Surrogate-model predictions

Compound & Case & Method & Binding energy (positive if they attract) (Ag_Hf(0) + v_Hf(0) → Ag_Hf–v_Hf(0)) [eV] \\
\hline
ferroelectric orthorhombic HfO2 & Ag on Hf's site next to a vacancy of Hf & surrogate HSE06 & 1.24 \\